Predictions of a model fitted to DFT for known or invented materials:

ML-r2SCAN+rVV10 run on C10H13CoN3O6 (#2) finished: theoretical density = 1.84 g cm⁻³